# Machine-learning estimates for known or invented materials (not first-principles results)

Calculations on monolayer α-In2Se3 (octahedral In down) on TiC(100) with ML-r2SCAN+rVV10 with HSE06 band edges (remark: this method failed a lab check) yield an electron barrier of -0.4 eV.